Estimated by a model fitted to DFT

Compound, Space group, Case, Functional, Remark, Result
wurtzite GaN, P63mc, Hf on Ga's site next to Sn on Ga's site, ML-predicted HSE, shallow levels aren't counted, transition level above valence band (+1/0) 3.17 eV
monoclinic HfO2, -, potassium-zirconium pair (K_i–Zr_Hf), ML-estimated HSE, shallow levels aren't counted, transition level above valence band (0/-1) 5.48 eV
monoclinic ZrO2, P21/c, Ta on Zr's site next to Ti on Zr's site, surrogate HSE, shallow levels aren't counted, transition level above valence band (0/-1) 4.75 eV
HfZrO4, #7, "lutetium-gallium pair (Lu_Zr–Ga_Hf), alloy with ordered site occupancy", surrogate HSE, shallow levels aren't counted, transition level above valence band (0/-2) 1.21 eV
cubic diamond (C), -, copper-chromium pair (Cu_i–Cr_C), estimated HSE, shallow levels aren't counted, transition level above valence band (+1/0) 3.04 eV
sinoite (Si2N2O), -, niobium-fluorine pair (Nb_Si–F_O), ML-predicted HSE, shallow levels aren't counted, transition level above valence band (-1/-2) 5.29 eV
θ-Al2O3, #12, iron-iron pair (Fe_i–Fe_i), ML-predicted HSE, shallow levels aren't counted, transition level above valence band (+3/+2) 1.46 eV
monoclinic Ga2O3, -, copper-aluminum pair (Cu_i–Al_Ga), ML-HSE, shallow levels aren't counted, transition level above valence band (+1/-1) 4.12 eV
rutile SnO2, -, nitrogen-iron pair (N_O–Fe_Sn), ML-predicted HSE, shallow levels aren't counted, transition level above valence band (+1/0) 1.3 eV
bixbyite In2O3, Ia-3, Mg on In's site next to S on O's site, ML-HSE, shallow levels aren't counted, transition level above valence band (+5/+3) 1.1 eV
molybdenite (MoS2), #194, vacancy-niobium pair (V_Mo–Nb_Mo), estimated HSE, shallow levels aren't counted, transition level above valence band (-2/-3) 1.21 eV
wurtzite BeO, #186, lithium-sulfur pair (Li_i–S_O), ML-estimated HSE, shallow levels aren't counted, transition level above valence band (+3/+2) 0.4 eV
anatase TiO2, I41/amd, W on Ti's site next to interstitial Be, surrogate HSE, shallow levels aren't counted, transition level above valence band (+4/+3) 3.04 eV
cubic GaAs, -, arsenic-tellurium pair (As_i–Te_As), ML-HSE, shallow levels aren't counted, transition level above valence band (+2/+1) 0.33 eV
rock-salt MgO, -, hafnium-hafnium pair (Hf_Mg–Hf_Mg), ML-estimated HSE, shallow levels aren't counted, transition level above valence band (0/-1) 6.44 eV
quartz (SiO2), #154, zinc-nitrogen pair (Zn_Si–N_O), estimated HSE, shallow levels aren't counted, transition level above valence band (-1/-2) 4.54 eV